{"compound": "ordered CdTe0.125Se0.875", "space_group": "P4bm", "method": "ML-r²SCAN+rVV10", "effective mass of a hole (m*_h) [m_e]": 0.74}
{"compound": "Ag2AlGeO3N", "space_group": "Pmn2_1", "method": "an ML model of a calculation of effective masses (r²SCAN on HSE06's structure, without spin-orbit coupling)", "average hole effective mass [m_e]": 2.02}
{"compound": "KNa2AsO2S2", "space_group": "C2", "method": "ML-r2SCAN meta-GGA", "effective mass of a hole (m*_h) [m_e]": 3.6}
{"compound": "Ba2Ag2CoO2Se2", "space_group": "I4/mmm", "method": "ML-r2SCAN meta-GGA", "effective mass of a hole (m*_h) [m_e]": 1.04}
{"compound": "CdBeSe2", "space_group": "P3m1", "method": "ML-HSE06 with spin-orbit coupling where it matters, averaged at 300 K, over all directions", "average hole effective mass (HSE06) [m_e]": 0.70}
{"compound": "Ca3SnH2", "space_group": "Cmcm", "method": "ML-r²SCAN+rVV10", "effective mass of a hole (m*_h) [m_e]": 0.52}
{"compound": "HfPb2O4", "space_group": "P42/mbc", "method": "ML-r²SCAN+rVV10, averaged at 300 K", "average hole effective mass [m_e]": 1.63}
{"compound": "Ba5GeO4Cl6", "space_group": "C2/c", "method": "ML-r2SCAN meta-GGA", "effective mass of a hole (m*_h) [m_e]": 8.9}
{"compound": "ordered Ba0.4Ca0.6O", "space_group": "P2_1/m", "method": "ML-r2SCAN meta-GGA", "effective mass of a hole (m*_h) [m_e]": 1.88}
{"compound": "TlCuZn12S14", "space_group": "R3", "method": "ML-r2SCAN meta-GGA", "effective mass of a hole (m*_h) [m_e]": 1.80}
{"compound": "NaCdF3", "space_group": "R3c", "method": "ML-r2SCAN meta-GGA", "effective mass of a hole (m*_h) [m_e]": 3.01}
{"compound": "Al7O3(PO4)5", "space_group": "P1", "method": "ML-r2SCAN meta-GGA", "effective mass of a hole (m*_h) [m_e]": 16.6}